Machine-learning estimates, not calculations

According to surrogate HSE06, the nearest-neighbour pair of Mg at a site normally held by Si and a single K atom replacing Si in orthorhombic Si2N2O has a fixed-charge binding energy for K_Si(+1) + Mg_Si(-1) → K_Si–Mg_Si(0) of 2.21 eV.
At the ML-estimated HSE06 level, a single Si atom replacing Sn adjacent to one Fe atom in an interstitial position in rutile SnO2 shows a fixed-charge binding energy for Si_Sn(0) + Fe_i(+3) → Si_Sn–Fe_i(+3) of 0.98 eV.
At the surrogate HSE06 level, Au on C's site next to interstitial C in cubic diamond (C) shows a binding energy of the complex formed via Au_C(-2) + C_i(-1) → Au_C–C_i(-3) of 2.76 eV.
According to ML-estimated HSE06, a complex of C substituting for O and interstitial Ni in rhombohedral LaAlO3 [R-3c] has an association energy for C_O(+1) + Ni_i(+1) → C_O–Ni_i(+2) of 1.38 eV.
At the ML-HSE06 level, an extra, interstitial fluorine atom beside a copper atom at an interstitial site in monoclinic HfO2 [P21/c] shows a binding energy of the neutral pair of 4.36 eV.
According to ML-predicted HSE06, diffusing N interstitials [-3] in InP [F-43m] (zinc-blende) has a diffusion barrier of 1.63 eV.
According to ML-estimated HSE06, N occupying one Si site and an interstitial Mn atom on neighbouring sites in diamond cubic Si [Fd-3m] (remark: shallow levels aren't counted) has a +1/0 charge-state transition energy above the VBM of 0.54 eV.
According to estimated r2SCAN, the -2 state of substitutional Si on the Cd sublattice diffusing with a Cd vacancy in CdTe (zinc-blende) has an activation energy for migration of 1.68 eV.
According to ML-estimated HSE06, one O atom in place of a host S atom in the first coordination shell of Zn at a site normally held by W in bulk 2H-WS2 has a binding energy (positive if they attract) (O_S(0) + Zn_W(-3) → O_S–Zn_W(-3)) of 0.24 eV.
At the ML-r2SCAN level, substitutional S on the As sublattice diffusing with a As vacancy in charge state -1 in GaAs [F-43m] (zinc-blende) shows a migration barrier of 2.68 eV.
According to estimated HSE06, the Sr_Cu-Ti_Cu complex in cuprite Cu2O has a binding energy for all-neutral constituents of 1.01 eV.
According to estimated HSE06, Be on C's site next to Te on C's site in 4H-SiC has an energy lowering upon pairing, Be_C(-2) + Te_C(0) → Be_C–Te_C(-2) of 0.75 eV.
According to ML-predicted HSE06, a B_Si substitution beside silver substituting for silicon in α-quartz SiO2 [P3221] has a pair binding energy for a Fermi level at the conduction band's bottom of -1.73 eV.
According to ML-estimated HSE06, the Al_B-F_i complex in h-BN (remark: shallow levels aren't counted) has a transition level for +1/-1 relative to the VBM of 1.22 eV.
At the ML-predicted HSE06 level, substitutional C on the O sublattice diffusing with a O vacancy, q = 0 in ZrO2 (tetragonal) shows a kinetic barrier to long-range diffusion of 1.82 eV.
At the ML-predicted HSE06 level, the 1NN complex of an extra F atom between lattice sites with K at an interstitial site in diamond-cubic Ge shows a binding energy evaluated at mid-gap of 0.58 eV.
According to ML-r2SCAN, Sb(i) carrying total charge +3 in TiO2 [I41/amd] (anatase) has a migration enthalpy of 1.55 eV.
At the surrogate HSE06 level, the nearest-neighbour configuration of Mn on the Ge sublattice and Ga occupying one Ge site in rutile GeO2 [P42/mnm] (remark: shallow levels aren't counted) shows a ε(+1/0) measured down from the conduction band edge of 2.98 eV.
At the estimated r2SCAN level, Cd interstitial [0] in MgO [Fm-3m] (rock-salt) shows an activation energy for migration of 0.8 eV.
According to ML-estimated HSE06, a single Cr interstitial with Cl occupying one Se site as its nearest neighbour in 2H-WSe2 (remark: shallow levels aren't counted) has a location of ε(0/-1) above the valence band edge of 1.37 eV.
At the estimated HSE06 level, the Cl_N substitutional defect immediately neighbouring Mg substituting for Al in wurtzite AlN (remark: shallow levels aren't counted) shows a CBM-referenced depth of ε(0/-1) of 0.3 eV.
At the ML-estimated HSE06 level, the W_Zr-Y_Zr pair in zircon, ZrSiO4 shows a binding energy (attraction positive) for W_Zr(-2) + Y_Zr(-1) → W_Zr–Y_Zr(-3) of -0.48 eV.
According to ML-HSE06, the first-neighbour pair formed by the Hf-on-Sr substitution and Ga substituting for Ti in tetragonal SrTiO3 has a charge-conserving binding energy for Ga_Ti(-1) + Hf_Sr(+2) → Ga_Ti–Hf_Sr(+1) of 0.12 eV.
According to ML-estimated HSE06, a complex of an Y_Ga substitution and a Be_i interstitial in hexagonal GaN has a binding energy (attraction positive) for Y_Ga(0) + Be_i(+2) → Y_Ga–Be_i(+2) of 0.37 eV.